Estimates from a network trained on simulations for possibly hypothetical materials

- In₂GeSi (I4̄2d, tetragonal): ML-r²SCAN maximum longitudinal piezoelectric voltage coefficient 4 mV m/N
- Cu₄CeSe₄ (I4̄2m, tetragonal): ML-r²SCAN maximum longitudinal piezoelectric voltage coefficient 8 mV m/N
- PMoO₄ (I4₁md, tetragonal): ML-r2SCAN+U and HSE06 maximum longitudinal piezoelectric voltage coefficient 26 mV m/N
- CdZnS2 (Pna21): ML-r²SCAN maximum longitudinal piezoelectric voltage coefficient 65 mV m/N